- Cl impurity in Ag at T = 600 K: ML-r²SCAN free energy of segregation to grain boundaries -0.49 eV
- N impurity in Al at T = 500 K: ML-r²SCAN free energy of segregation to grain boundaries -0.37 eV
- Tl in Rh at 450 K: ML-r²SCAN free energy of segregation to grain boundaries -0.83 eV
- C impurity in Pd at T = 800 K: ML-r²SCAN free energy of segregation to grain boundaries -0.22 eV
- B impurity in Ni at T = 600 K: ML-r²SCAN free energy of segregation to grain boundaries -1.62 eV
- Hg impurity in Al at T = 450 K: ML-r²SCAN free energy of segregation to grain boundaries -0.45 eV
- C impurity in Rh at T = 650 K: ML-r²SCAN free energy of segregation to grain boundaries -0.75 eV
- titanium in hexagonal close-packed cobalt at 550 K: ML-r²SCAN free energy of segregation to grain boundaries -0.32 eV
- palladium in hexagonal close-packed cobalt at 400 K: ML-r²SCAN free energy of segregation to grain boundaries -0.27 eV
- Tl impurity in Ir at T = 900 K: ML-r²SCAN free energy of segregation to grain boundaries -1.10 eV
- In impurity in Ni at T = 900 K: ML-r²SCAN free energy of segregation to grain boundaries -0.72 eV
- H impurity in Cu at T = 600 K: ML-r²SCAN free energy of segregation to grain boundaries -0.21 eV